According to ML-GW (G0W0@r²SCAN), Ra2Li3CuO8 (space group Cmmm) has an estimated energy gap of 2.44 eV.
At the ML-r2SCAN level, NiRhPtAl (space group I-4m2) shows an E_form of -0.61 eV/atom.